Rough figures, taken from calculations and perturbed at random.

In approximate HSE06, the E_b (Nb(Zr)⁺¹ + Y(Zr)⁻¹ ⇌ (Nb(Zr)–Y(Zr))⁰, isolated defects minus complex) associated with the (Nb(Zr) + Y(Zr)) complex in monoclinic zirconium dioxide is about 0.36 eV.
In the case of Zn on Ga's site next to Zn on Ga's site in beta-Ga2O3 (C2/m), the E_b (E_F at the CBM, isolated defects minus complex) from approximate HSE06 is -0.88 eV.
When the (Al(C) + P(C)) complex in cubic carbon (Fd3̄m) is treated with approximate r2SCAN, the E_b (Al(C)⁺¹ + P(C)⁺¹ ⇌ (Al(C)–P(C))⁺², isolated defects minus complex) is about -1.07 eV.
According to approximate HSE06, the E_b (Li(Ga)⁻² + Si(Ga)⁺¹ ⇌ (Li(Ga)–Si(Ga))⁻¹, isolated defects minus complex) for Li on Ga's site next to Si on Ga's site in wurtzite GaN (P63mc) equals about 0.8 eV.
We report the approximate r2SCAN E_b (Cᵢ⁰ + Hᵢ⁰ ⇌ (Cᵢ–Hᵢ)⁰, isolated defects minus complex) for interstitial C next to interstitial H in diamond cubic Si (Fd-3m) as 2.28 eV.
This section concerns the (S(O) + Oᵢ) complex in α-quartz silica (P3₂21), whose E_b (S(O)⁺¹ + Oᵢ⁰ ⇌ (S(O)–Oᵢ)⁺¹, isolated defects minus complex) in approximate r2SCAN is 4.00 eV.
Density functional theory with approximate HSE06 puts the E_b (Ta(Zr)⁰ + V(O)⁻¹ ⇌ (Ta(Zr)–V(O))⁻¹, isolated defects minus complex) for the (Ta(Zr) + V(O)) complex in monoclinic zirconium dioxide (P2₁/c) at 0.78 eV.
Within the approximate PBE0 approximation, the E_b (Ge(Si)⁻¹ + Sn(Si)⁻¹ ⇌ (Ge(Si)–Sn(Si))⁻², isolated defects minus complex) for Ge on Si's site next to Sn on Si's site in α-quartz SiO2 (P3221) (remark: the host may rearrange around Ge_Si–Sn_Si(-2); a lower state of Ge_Si–Sn_Si(-2) may be missing) takes the value 1.02 eV.
In the case of the (Ge(Zr) + Nb(Zr)) complex in monoclinic zirconium dioxide (P2₁/c), the E_b (Ge(Zr)⁻² + Nb(Zr)⁰ ⇌ (Ge(Zr)–Nb(Zr))⁻², isolated defects minus complex) from approximate PBE0 is 0.31 eV.
Next is the (N(O) + N(O)) complex in sinoite (disilicon dinitride oxide), where approximate PBE0 puts the E_b (N(O)⁻¹ + N(O)⁻¹ ⇌ (N(O)–N(O))⁻², isolated defects minus complex) at about -0.4 eV.
